# Output of a DFT surrogate for possibly hypothetical materials (not simulated directly)

Compound  Space group  Functional  Result
MgHgCS4  No. 150  ML-DFT-r2SCAN  density 4.01 g cm⁻³
Pd4AgHg3  Cmmm  ML-DFT-r2SCAN  width of the photon-energy range with hyperbolic dispersion 0.000 eV